Machine-learning estimates, not calculations

ML-predicted HSE06 gives a defect pair of Sc at the Si position and Li at the Si position in alpha-quartz silica a binding energy (positive if they attract) (Fermi level at mid-gap) of 0.26 eV.

ML-r2SCAN predicts that vacancy-mediated Ti diffusion on the Be sublattice in wurtzite beryllium oxide (q = 0) has a migration barrier of 2.36 eV.

surrogate HSE06 gives a defect pair of the Cu interstitial and Sr on the O site in antiferrodistortive strontium titanate a binding energy (positive if they attract) (Sr_O(+6) + Cu_i(+2) → Sr_O–Cu_i(+8)) of -0.45 eV.

surrogate HSE06 predicts that a defect pair of the Li interstitial and N at the O position in alpha-alumina (remark: shallow levels aren't counted) has a transition level above valence band (0/-2) of 8.06 eV.

ML-estimated HSE06 predicts that a defect pair of the Mn interstitial and Nb at the Ti position in rutile titanium dioxide has a binding energy (positive if they attract) (Nb_Ti(+1) + Mn_i(+1) → Nb_Ti–Mn_i(+2)) of 0.1 eV.

surrogate HSE06 predicts that a defect pair of the Cr interstitial and the vacancy in silicon has a binding energy (positive if they attract) (v_Si(-2) + Cr_i(+1) → v_Si–Cr_i(-1)) of 2.68 eV.

ML-predicted HSE06 gives Ta on Ca's site next to a vacancy of Ca in CaF2 (Fm-3m) (remark: shallow levels aren't counted) a transition level below conduction band (-1/-2) of 0.82 eV.

ML-estimated HSE06 predicts that a defect pair of the Mn interstitial and the F interstitial in zinc selenide (remark: shallow levels aren't counted) has a transition level above valence band (+2/+1) of 0.32 eV.

ML-estimated HSE06 predicts that a defect pair of Si at the N position and Re at the Ga position in gallium nitride has a binding energy (positive if they attract) (Re_Ga(0) + Si_N(-1) → Re_Ga–Si_N(-1)) of 0.88 eV.

ML-predicted HSE06 gives Ge on Ga's site next to Zn on Ga's site in beta-Ga2O3 (C2/m) a binding energy (positive if they attract) (Ge_Ga(+1) + Zn_Ga(0) → Ge_Ga–Zn_Ga(+1)) of 0.15 eV.

estimated HSE06 predicts that a defect pair of a N vacancy and Fe at the Si position in sinoite (disilicon dinitride oxide) (remark: shallow levels aren't counted) has a transition level below conduction band (+2/+1) of 5.88 eV.

estimated HSE06 predicts that a defect pair of the Na interstitial and C at the N position in h-boron nitride has a binding energy (positive if they attract) (Fermi level at the valence band's top) of 0.18 eV.

ML-estimated HSE06 predicts that F on Te's site next to Ge on Cd's site in zinc-blende CdTe (F-43m) has a binding energy (positive if they attract) (Fermi level at the valence band's top) of -0.28 eV.

ML-estimated HSE06 gives a defect pair of Sr at the Cu position and C at the Cu position in cuprous oxide (Pn-3m) a binding energy (positive if they attract) (Fermi level at the conduction band's bottom) of 1.05 eV.

estimated HSE06 gives C on O's site next to Hf on Zn's site in wurtzite ZnO (P63mc) a binding energy (positive if they attract) (Fermi level at mid-gap) of 0.67 eV.

ML-estimated HSE06 predicts that W on Zr's site next to interstitial Na in monoclinic ZrO2 (P21/c) has a binding energy (positive if they attract) (between neutral defects) of 0.79 eV.